| Formula | Space group | Functional | Resistivity times mean free path along best axis [×10⁻¹⁶ Ω m²] |
|---|---|---|---|
| MnSn₂ intermetallic | Fddd | ML-r2SCAN | 16.8 |
| Ba₄Ag₂Ru intermetallic | C2/m | ML-r2SCAN | 31.9 |